Rough figures, taken from calculations and perturbed at random

formula & symmetry & case & method & remark & result \\
\hline
cubic scandium(III) oxide & - & ($\mathrm{V_{Sc}}$–$\mathrm{F_{O}}$) defect complex & approximate HSE06 & - & binding energy (positive if they attract) (F_O(+1) + v_Sc(-3) → F_O–v_Sc(-2)) 1.34 eV \\
rock-salt magnesium monoxide & - & ($\mathrm{Ti_{Mg}}$–$\mathrm{B_{Mg}}$) defect complex & approximate HSE06 & B_Mg–Ti_Mg can rearrange into a lower defect & binding energy (positive if they attract) (B_Mg(+1) + Ti_Mg(+1) → B_Mg–Ti_Mg(+2)) -0.05 eV \\
β-Si3N4 & P63/m & Al on Si's site next to Mg on Si's site & approximate HSE06 & the host may rearrange around Al_Si–Mg_Si(+1) & binding energy (positive if they attract) (Al_Si(0) + Mg_Si(0) + h⁺ → Al_Si–Mg_Si(+1)) 0.99 eV \\
sinoite (disilicon dinitride oxide) & - & ($\mathrm{N_{O}}$–$\mathrm{Al_{Si}}$) defect complex & approximate HSE06 & - & binding energy (positive if they attract) (Al_Si(-1) + N_O(-1) → Al_Si–N_O(-2)) -1.67 eV \\